Estimated by a model fitted to DFT

ML-r2SCAN+rVV10 gives Fm-3m K2SiF6(111) on R-3c TeO3(0001) a W_sep of 0.35 J/m2.
ML-r2SCAN+rVV10 predicts that a cubic LuS (100)/orthorhombic ScAlN2 (010) [wurtzite (10-10)] stack (remark: this method failed a lab check: work of separation) has a W_sep of 1.34 J/m2.
ML-r2SCAN+rVV10 gives a face-centered cubic Pt (110)/monoclinic TiO (001) stack a W_sep of 4.39 J/m2.
ML-r2SCAN+rVV10 gives a C11b TaNi2 (001)/cubic HfN (100) stack a W_sep of 4.22 J/m2.
ML-r2SCAN+rVV10 gives Fm-3m NdSb(100) on P4/mbm Nb3B2(110) a W_sep of 2.4 J/m2.
ML-r2SCAN+rVV10 gives P63/mmc SrCuAs(0001) on Fm-3m MgO(100) a W_sep of 0.36 J/m2.
ML-r2SCAN+rVV10 gives a cubic Yb (111)/β-BaO2H2 (001) stack (remark: this method failed a lab check: work of separation) a W_sep of 0.94 J/m2.
ML-r2SCAN+rVV10 gives a CsCl-type PrMg (110)/Co2Si-type Ni2Ge (100) stack a W_sep of 2.72 J/m2.